Estimates for ideal, clean interfaces

{"compound": "orthorhombic IrGe(001) covered by hexagonal terbium(10-10)", "method": "ML-estimated r2SCAN+rVV10", "work of separation (WoS) [J/m²]": 4.03}
{"compound": "orthorhombic strontium zirconate (101) covered by tetragonal barium tungstate (001)", "method": "ML-estimated r2SCAN+rVV10", "work of separation (WoS) [J/m²]": 1.34}
{"compound": "molybdenum(110)/lithium metasilicate (100) (lithium metasilicate structure) interface", "method": "ML-estimated r2SCAN+rVV10", "remark": "this method failed a lab check: a work of adhesion's change between two substrates", "interfacial cleavage energy [J/m²]": 0.7}
{"compound": "antifluorite diiridium phosphide (100) covered by α-Pt2Si(100)", "method": "ML-estimated r2SCAN+rVV10", "work of separation (WoS) [J/m²]": 4.24}
{"compound": "orthorhombic barium bromide (100) covered by cubic hafnium carbide (100)", "method": "ML-estimated r2SCAN+rVV10", "remark": "this method failed a lab check: work of separation", "work of separation (WoS) [J/m²]": 0.42}
{"compound": "Ibam V6Si5(010) on Cmc21 MoP2(010)", "method": "ML-estimated r2SCAN+rVV10", "work of separation (WoS) [J/m²]": 2.63}
{"compound": "tetragonal zirconium silicon sulfide (001) covered by fcc rhodium(110)", "method": "ML-estimated r2SCAN+rVV10", "work of separation (WoS) [J/m²]": 2.19}
{"compound": "cubic lead selenide (100) covered by tetragonal Sr2Nb5O9(001)", "method": "ML-estimated r2SCAN+rVV10", "remark": "this method failed a lab check: work of separation", "work of separation (WoS) [J/m²]": 1.19}
{"compound": "hexagonal palladium monotelluride (10-10) covered by tetragonal tantalum phosphide (001)", "method": "ML-estimated r2SCAN+rVV10", "work of separation (WoS) [J/m²]": 3.24}
{"compound": "lead(001)/lanthanum scandate (010) (orthorhombic perovskite structure) interface", "method": "ML-estimated r2SCAN+rVV10", "remark": "this method failed a lab check: a work of adhesion's change between two substrates", "interfacial cleavage energy [J/m²]": 0.97}
{"compound": "CsCl-type NdCd(110) covered by hexagonal niobium diboride (0001)", "method": "ML-estimated r2SCAN+rVV10", "work of separation (WoS) [J/m²]": 3.38}
{"compound": "tetragonal magnesium silicon arsenide (110) covered by trigonal calcium magnesium nitride (10-11)", "method": "ML-estimated r2SCAN+rVV10", "work of separation (WoS) [J/m²]": 0.7}
{"compound": "orthorhombic Na2PtO2(001) covered by cubic potassium bromide (100)", "method": "ML-estimated r2SCAN+rVV10", "work of separation (WoS) [J/m²]": 0.58}
{"compound": "hexagonal yttrium diboride (11-20) covered by rhombohedral diyttrium carbide (0001)", "method": "ML-estimated r2SCAN+rVV10", "work of separation (WoS) [J/m²]": 2.05}
{"compound": "rhombohedral boron subphosphide (0001) covered by cubic zirconia(111)", "method": "ML-estimated r2SCAN+rVV10", "work of separation (WoS) [J/m²]": 2.37}
{"compound": "tetragonal HgCdTe2(112) [zincblende (110)] covered by hexagonal boron nitride (0001)", "method": "ML-estimated r2SCAN+rVV10", "work of separation (WoS) [J/m²]": 0.22}
{"compound": "hexagonal lead iodide (0001) covered by orthorhombic SRO(010)", "method": "ML-estimated r2SCAN+rVV10", "remark": "this method failed a lab check: work of separation", "work of separation (WoS) [J/m²]": 0.52}
{"compound": "hexagonal ruthenium(10-10) covered by hexagonal niobium diboride (10-11)", "method": "ML-estimated r2SCAN+rVV10", "work of separation (WoS) [J/m²]": 4.92}
{"compound": "Pm-3m YbPd(110) on P4/mmm TiAlN2(001) [rock salt (100)]", "method": "ML-estimated r2SCAN+rVV10", "work of separation (WoS) [J/m²]": 1.76}
{"compound": "Pm-3m MgAu(100) on Fm-3m Ag(110)", "method": "ML-estimated r2SCAN+rVV10", "work of separation (WoS) [J/m²]": 2.11}
{"compound": "cubic potassium chloride (100) covered by tetragonal cobalt distannide (110)", "method": "ML-estimated r2SCAN+rVV10", "remark": "this method failed a lab check: work of separation", "work of separation (WoS) [J/m²]": 0.35}
{"compound": "rhombohedral yttrium oxyfluoride (0001) covered by kagome CoSn(10-10)", "method": "ML-estimated r2SCAN+rVV10", "remark": "this method failed a lab check: work of separation", "work of separation (WoS) [J/m²]": 0.49}
{"compound": "hexagonal chromium aluminum carbide (0001) covered by cubic TaIr3(100)", "method": "ML-estimated r2SCAN+rVV10", "work of separation (WoS) [J/m²]": 5.89}
{"compound": "P4/mmm TiAl(001) on Cmcm CaTi2O4(001)", "method": "ML-estimated r2SCAN+rVV10", "work of separation (WoS) [J/m²]": 2.88}
{"compound": "hexagonal Nb4AlC3(0001) covered by monoclinic Nb2Se(001)", "method": "ML-estimated r2SCAN+rVV10", "work of separation (WoS) [J/m²]": 2.61}
{"compound": "orthorhombic FeAl3Si2(110) covered by hexagonal titanium diboride (10-11)", "method": "ML-estimated r2SCAN+rVV10", "work of separation (WoS) [J/m²]": 3.19}
{"compound": "I41/amd Mo2N(001) on P63/mmc Re(0001)", "method": "ML-estimated r2SCAN+rVV10", "work of separation (WoS) [J/m²]": 4.23}
{"compound": "Fd-3m LiGa(111) on Fm-3m NiSi2(110)", "method": "ML-estimated r2SCAN+rVV10", "work of separation (WoS) [J/m²]": 1.26}
{"compound": "Fd-3m MgCu2(111) on I4/mmm La2O2Te(102)", "method": "ML-estimated r2SCAN+rVV10", "remark": "this method failed a lab check: work of separation", "work of separation (WoS) [J/m²]": 0.98}
{"compound": "orthorhombic K2PtS2(011) covered by tetragonal yttrium disilicide (103)", "method": "ML-estimated r2SCAN+rVV10", "remark": "this method failed a lab check: work of separation", "work of separation (WoS) [J/m²]": 0.4}
{"compound": "molybdenum(110)/Ti-terminated Ti2AlN(0001) (211 MAX structure) interface", "method": "ML-estimated r2SCAN+rVV10", "remark": "this method has passed no lab check, and failed one on pairs that react", "interfacial cleavage energy [J/m²]": 5.84}
{"compound": "monoclinic zirconium triselenide (001) covered by B20 PdGa(100)", "method": "ML-estimated r2SCAN+rVV10", "remark": "this method failed a lab check: work of separation", "work of separation (WoS) [J/m²]": 0.75}